The numbers that follow are not calculations or measurements: all are machine-learned estimates of what the specified method would give. Some random noise has been added.

Q: What is the ML-estimated HSE06 defect-pair binding energy for F occupying one O site with one Co atom in place of a host Zn atom as its nearest neighbour in ZnO (remark: all defects neutral)? A: 1.0 eV.
The ML-estimated HSE06 prediction for the pair stabilization energy (energy saved by combining two neutral defects into a neutral complex) of BeO with C occupying one O site sitting right next to the Cu interstitial is 6.48 eV.
The neutral-pair binding energy for one F atom in an interstitial position and one Sb atom in place of a host O atom in adjacent positions in the HfSiO4 (I41/amd) lattice, according to ML-estimated HSE06, is 2.6 eV.
The ML-estimated HSE06 functional places the defect-pair binding energy for the nearest-neighbour pair of the Na-on-B substitution and Ti occupying one B site in BAs (remark: all defects neutral) at 1.7 eV.
At the ML-estimated HSE06 level, the binding energy (energy released when two neutral defects form a neutral pair) for the nearest-neighbour configuration of the Mg-on-W substitution and one Nb atom adsorbed on the sheet in monolayer WS2 is 2.5 eV.
The pairwise binding energy for a pair of adjacent defects in SnO comprising interstitial W and a single B interstitial (remark: all defects neutral), according to ML-estimated HSE06, is 0.1 eV.
If ML-estimated HSE06 is used for the Sb_O substitutional defect and Sb substituting for O side by side in zircon, ZrSiO4, the resulting pair dissociation energy (energy needed to split the neutral pair into isolated neutral defects) is 1.86 eV.
We report the ML-estimated HSE06 pair binding energy (energy of the isolated neutral defects minus that of the neutral pair) for one C atom in place of a host S atom immediately neighbouring Bi substituting for Mo in bulk 2H-MoS2 as 0.06 eV.
Result for one N atom in an interstitial position and an interstitial Ni atom in adjacent positions in the BAs (F-43m) lattice, ML-estimated HSE06 level, binding energy (neutral pair relative to its separate neutral parts, positive if bound): 1.96 eV.
The binding energy (neutral pair relative to its separate neutral parts, positive if bound) obtained with ML-estimated HSE06 for Hf0.5Zr0.5O2 in hafnia's polar orthorhombic form, with Hf and Zr in alternate (001) planes containing the Pt interstitial and the Sb_Zr substitutional defect as nearest neighbours is about 1.6 eV.
For the 1NN complex of Cl on the O sublattice with P occupying one O site in α-Al2O3 (remark: all defects neutral), the ML-estimated HSE06 defect-defect binding energy is 4.7 eV.
